These calculated values have been blurred a little, so none is exact

| compound | symmetry | system | functional | remark | result |
|---|---|---|---|---|---|
| HfO2 | Pca21 | vacancy of Hf next to interstitial H | approximate HSE06 | the host may rearrange around v_Hf–H_i(+1); v_Hf(0) can rearrange into a lower defect; the host may rearrange around v_Hf(0); v_Hf can rearrange into a lower defect | binding energy (V(Hf)× + H(i)• → (V(Hf)–H(i))•, energy released on pairing) 1.54 eV |
| α-Al2O3 | R-3c | Ga–C defect pair (Ga(Al)–C(O)) | approximate HSE06 | C_O–Ga_Al(+4) may not be converged; C_O(+4) may not be converged | binding energy (C(O)•••• + Ga(Al)× → (C(O)–Ga(Al))••••, energy released on pairing) 0.69 eV |
| GaN | - | Zn–Fe defect pair (Zn(Ga)–Fe(Ga)) | approximate HSE06 | - | binding energy (Fermi level in the middle of the gap, energy released on pairing) 0 eV |
| HfZrO4 | Pc | C on O's site next to Y on Hf's site, an ordered alloy | approximate HSE06 | - | binding energy (C(O)′′ + Y(Hf)′ → (C(O)–Y(Hf))′′′, energy released on pairing) -0.98 eV |
| AsGa | - | Zn–Cu defect pair (Zn(Ga)–Cu(Ga)) | approximate HSE06 | - | binding energy (Cu(Ga)′′ + Zn(Ga)′ → (Cu(Ga)–Zn(Ga))′′′, energy released on pairing) -0.37 eV |
| OZn | - | Li–Cu defect pair (Li(Zn)–Cu(Zn)) | approximate HSE06 | - | Ec − ε(0/-) 2.15 eV |
| zinc blende GeSi | - | C–C defect pair (C(Si)–C(Si)), ordered alloy structure | approximate HSE06 | C_Si–C_Si can rearrange into a lower defect; C_Si(0) can rearrange into a lower defect | binding energy (C(Si)× + C(Si)× → (C(Si)–C(Si))×, energy released on pairing) -0.43 eV |
| diamond cubic Si | Fd-3m | C on Si's site next to C on Si's site | approximate HSE06 | - | binding energy (neutral defects, energy released on pairing) -1.58 eV |
| AlN | - | vacancy–O defect pair (V(N)–O(N)) | approximate HSE06 | - | binding energy (O(N)′ + V(N)′ → (O(N)–V(N))′′, energy released on pairing) 1.22 eV |
| MgO | - | vacancy on the Mg sublattice | approximate HSE06 | - | ε(-/2-) − Ev 0.99 eV |
| β-Ga2O3 | C2/m | Zn–Ge defect pair (Zn(Ga)–Ge(Ga)) | approximate HSE06 | - | binding energy (neutral defects, energy released on pairing) 3.83 eV |
| hexagonal BN | - | Be–Be defect pair (Be(B)–Be(B)) | approximate HSE06 | - | binding energy (Be(B)× + Be(B)× + h⁺ → (Be(B)–Be(B))•, energy released on pairing) 0.75 eV |